| compound | symmetry | theory | estimated band gap [eV] |
|---|---|---|---|
| trigonal Al$_{4}$LaLiSi$_{4}$ | P$\bar{3}$m1 | ML-DFT (PBEsol) | 0.00 |